Surrogate-model predictions

We ran ML-estimated r2SCAN+rVV10 on P4/mmm PdHg(101) on P-6m2 ZrTe(11-20) and found that its work per unit area to separate the interface into two free surfaces is 1.6 J m⁻².

We ran ML-estimated r2SCAN+rVV10 on the Cu$_2$O (110) (Pn$\bar{3}$m)/WSe$_2$ (0001) (P6$_3$/mmc) interface and found that its work per unit area to separate the interface into two free surfaces is 0.8 J m⁻².

We ran ML-estimated r2SCAN+rVV10 on the LaSe (100) (Fm$\bar{3}$m)/Mo$_2$C (101) (Pbcn) interface and found that its work per unit area to separate the interface into two free surfaces is 2.1 J m⁻².

We ran ML-estimated r2SCAN+rVV10 on the SiTe$_2$ (01$\bar{1}$1) (P$\bar{3}$m1)/Li$_2$Se (111) (Fm$\bar{3}$m) interface (remark: this method failed a lab check: work of separation) and found that its work per unit area to separate the interface into two free surfaces is 0.2 J m⁻².

We ran ML-estimated r2SCAN+rVV10 on I-42m NiSi3P4(100) on Pna21 CdP2(010) and found that its work per unit area to separate the interface into two free surfaces is 1.3 J m⁻².

When Cmcm Hf3AlN(001) on Pbam Y4C5(010) is calculated with ML-estimated r2SCAN+rVV10, the work per unit area to separate the interface into two free surfaces is 3.5 J m⁻².

When the TaTe$_4$ (100) (P4/mcc)/TiRe (110) (Pm$\bar{3}$m) interface is calculated with ML-estimated r2SCAN+rVV10, the work per unit area to separate the interface into two free surfaces is 2.3 J m⁻².

When Fm-3m Co2MnSi(110) on F-43m ZnS(110) is calculated with ML-estimated r2SCAN+rVV10 (remark: this method failed a lab check: work of separation), the work per unit area to separate the interface into two free surfaces is 1.3 J m⁻².

We ran ML-estimated r2SCAN+rVV10 on the Co$_2$Si (001) (Pnma)/TlF (100) (Pbcm) interface (remark: this method failed a lab check: work of separation) and found that its work per unit area to separate the interface into two free surfaces is 0.8 J m⁻².

We ran ML-estimated r2SCAN+rVV10 on P-6m2 WN(10-12) on F-43m BAs(110) (remark: this method failed a lab check: work of separation) and found that its work per unit area to separate the interface into two free surfaces is 3 J m⁻².

When the InSe (0001) (P6$_3$/mmc)/ZnSe (111)A (F$\bar{4}$3m) interface is calculated with ML-estimated r2SCAN+rVV10, the work per unit area to separate the interface into two free surfaces is 0.3 J m⁻².

When the HoTl (100) (Pm$\bar{3}$m)/Bi$_4$Se$_3$ (0001) (R$\bar{3}$m) interface is calculated with ML-estimated r2SCAN+rVV10, the work per unit area to separate the interface into two free surfaces is 2.7 J m⁻².